Values estimated by a neural network (not simulated directly).

When Al(111) on a Ta₂C(0001) substrate is calculated with ML-r2SCAN+rVV10 (remark: this method failed a lab check), the work of interfacial separation per unit area is 4.1 J/m2.
When Pt(001) on a ZrN(001) substrate is calculated with ML-r2SCAN+rVV10 (remark: this method failed a lab check), the work of interfacial separation per unit area is 4.1 J/m2.
We ran ML-r2SCAN+rVV10 on Y(0001) on a MoSi₂(101) substrate (remark: this method failed a lab check) and found that its work of interfacial separation per unit area is 3.6 J/m2.
We ran ML-r2SCAN+rVV10 on RuAl(110) on an OsB₂(110) substrate (remark: this method failed a lab check) and found that its work of interfacial separation per unit area is 4.3 J/m2.
We ran ML-r2SCAN+rVV10 on Sb(0001) on PdSi(111) (MnP structure) (remark: this method failed a lab check) and found that its work of interfacial separation per unit area is 1.0 J/m2.
When Fe(110) on a tungsten carbide-type TaN(101̄0) substrate is calculated with ML-r2SCAN+rVV10 (remark: this method failed a lab check), the work of interfacial separation per unit area is 3.2 J/m2.
We ran ML-r2SCAN+rVV10 on Sb(0001) on RuO2(100) (rutile structure) (remark: this method failed a lab check) and found that its work of interfacial separation per unit area is 0.8 J/m2.
When Sb(0001) on a Li₃PO₄(010) substrate is calculated with ML-r2SCAN+rVV10 (remark: this method failed a lab check), the work of interfacial separation per unit area is 0.2 J/m2.
When Li(110) on MgSiN2(100) (β-NaFeO2 structure) is calculated with ML-r2SCAN+rVV10 (remark: this method failed a lab check), the work of interfacial separation per unit area is 1.9 J/m2.
When Sr(001) on a Mg₂SiO₄(100) substrate is calculated with ML-r2SCAN+rVV10 (remark: this method failed a lab check), the work of interfacial separation per unit area is 1.0 J/m2.
We ran ML-r2SCAN+rVV10 on Rh(001) on Zr-ended ZrB2(0001) (aluminium diboride structure) (remark: this method failed a lab check) and found that its work of interfacial separation per unit area is 6.1 J/m2.
We ran ML-r2SCAN+rVV10 on Ir(111) on a NiSi₂(110) substrate (remark: this method failed a lab check) and found that its work of interfacial separation per unit area is 4.4 J/m2.